Estimates, from a fitted model

# ML-estimated stiffness coefficient C44 [gigapascals]; ML-estimated bulk modulus [GPa]
AlNi₂.₃Pt₀.₇ = 112 200
Fe₀.₆₄Ca₀.₃₆Au₂O₄ = 41.8 140
BaSi₄Pd₈ (I4/mmm) = 56 140
Ga4C3 = 82 140
Cu₄Nb₂O₉ = 40.5 90
ZnGa3 (I4/mmm) = 31.3 61
Mn₃Nd₂(SnO₄)₃ = 71 160
Al₀.₉₁Sc₀.₀₉N = 108 190